Estimates, from a fitted model

For each compound: ML-estimated total thermal conductivity [W/(m K)]; ML-estimated elastic modulus [gigapascals]; ML-estimated bulk modulus B [GPa]; ML-estimated atomic volume [Å³]; ML-estimated formation enthalpy [eV atom⁻¹]
HfCrAsO6 = 5.8 260 179 10.9 -2.51
CuCr1.4Sn0.6S4 = 1.4 90 82 18.1 -0.72
cubic Dy2Mg3Si3O12 (space group Ia-3d) = 3.5 200 145 11.0 -3.42
Na3Rb2As11Se3S16 = 0.78 27 18.3 25 -0.48
triclinic Ta3Ni4KO12 (space group P-1) = 3.5 190 150 11.5 -2.29
BaCu3Sb2O = 13 63 62 20 -0.74
Ba0.23Cd0.77SnO3 = 3.4 180 173 12.8 -1.95
AgCoSe2 = 4.4 62 73 19.0 -0.29